# A fitted model's guesses for possibly hypothetical materials (not simulated directly)

Within ML-r²SCAN and HSE06, TaAlO₄ in I4₁/a, #88 is found to have a static dielectric constant of 22.8.
Within ML-r²SCAN, Hf₄Y₂BaTe₁₂ in C2/m, #12 is found to have a static dielectric constant of 22.6.
Cr2Ti6O15 in P-1 was studied in ML-r²SCAN+U, with HSE06's ε∞, where its static dielectric constant equals 35.6.
In₂CdSe₄ in I4̄, #82 was studied in ML-r²SCAN+rVV10, where its static dielectric constant equals 10.1.
Within ML-r²SCAN and r²SCAN+rVV10, K3Sc2SbSe3S4 in P3 is found to have a static dielectric constant of 12.5.
Cu₄Ga₃Zn₃KP₂₀ in Fmm2, #42 was studied in ML-r²SCAN, where its static dielectric constant equals 14.7.
Within ML-r²SCAN, SrKBAs₂O₈ in Cc, #9 is found to have a static dielectric constant of 7.5.
SrC2S2N2 in R3c was studied in ML-r²SCAN, where its static dielectric constant equals 6.9.
ZnAg₂GeSe₄ in P4bm, #100 was studied in ML-r²SCAN, where its static dielectric constant equals 11.0.
Mg₂SiGe₂O₈ in Cm, #8 was studied in ML-r²SCAN+U, with HSE06's ε∞, where its static dielectric constant equals 9.5.
Within ML-r²SCAN and HSE06, Li6Zr6HCl18 in P1 is found to have a static dielectric constant of 8.2.
Within ML-r²SCAN+U, with HSE06's ε∞, NbTlSi₇OsO₂₀ in I2₁2₁2₁, #24 is found to have a static dielectric constant of 6.42.
Within ML-r²SCAN and r²SCAN+rVV10, La2MnTiS6 in P21/c is found to have a static dielectric constant of 39.1.
Zn₄Mg₃Sr₉Te₁₆ in P4̄3m, #215 was studied in ML-HSEsol, where its static dielectric constant equals 10.7.
SrFeOSe in Cmc21 was studied in ML-r²SCAN, where its static dielectric constant equals 10.5.
Within ML-r²SCAN, Ta₂Zn₂O₇ in Fd3̄m, #227 is found to have a static dielectric constant of 130.
Within ML-r²SCAN and r²SCAN+rVV10, GaAl₄LiGe₂P₈ in P1̄, #2 is found to have a static dielectric constant of 10.7.
Within ML-r²SCAN, RbAlB2O5 in C2/c is found to have a static dielectric constant of 5.39.
Zn(OH)₂·H₂O in Cc, #9 was studied in ML-r²SCAN, where its static dielectric constant equals 4.95.
Al₅Li₅Sr₂Ba₃As₁₀ in Ibam, #72 was studied in ML-r²SCANh, where its static dielectric constant equals 15.9.
Dy(HCS2)3 in R3m was studied in ML-r²SCAN, where its static dielectric constant equals 6.09.
La₂CdSe₄ in I4̄2m, #121 was studied in ML-r²SCAN+rVV10, where its static dielectric constant equals 22.2.
YFeF5 in C2/c was studied in ML-r²SCAN+U and HSE06, where its static dielectric constant equals 7.5.
CdCl₂ in I4̄3m, #217 was studied in ML-PBE0, where its static dielectric constant equals 7.0.
Au₂CuY₃Ca₃Se₉ in P2₁/m, #11 was studied in ML-r²SCAN and r²SCAN+rVV10, where its static dielectric constant equals 17.9.
Within ML-r²SCAN, Si₂P₃H in Cc, #9 is found to have a static dielectric constant of 9.4.
Within ML-r²SCAN+U and HSE06, MnRbF₅ in C2/c, #15 is found to have a static dielectric constant of 5.44.
Within ML-r²SCAN and r²SCAN+rVV10, Ga₁₂SiMo₂Se₁₄S₆ in P1̄, #2 is found to have a static dielectric constant of 9.0.
Within ML-r²SCAN+U and HSE06, Ba2Bi2NiTe2O12 in R-3 is found to have a static dielectric constant of 20.3.
Within ML-r²SCAN+rVV10, BeK₂Te₂ in Cmc2₁, #36 is found to have a static dielectric constant of 7.3.
Within ML-r²SCAN and r²SCAN+rVV10, Ag₃GaAl₂Ge₃Te₁₂ in P2₁/c, #14 is found to have a static dielectric constant of 12.1.
Within ML-r²SCAN and HSE06, Hf₃GeSi₂O₁₂ in P4₃2₁2, #96 is found to have a static dielectric constant of 13.4.